Predictions of a model fitted to DFT for possibly hypothetical materials:

When the (10-17) surface plane of rhombohedral Ba2Li3F4 (R-3m) is calculated with ML-DFT (r2SCAN), the E_vac − E_F is 2.11 eV.

When the (010) surface of Ag3Cd3Zn (Ama2) is calculated with ML-DFT (PBEsol), the E_vac − E_F is 4.35 eV.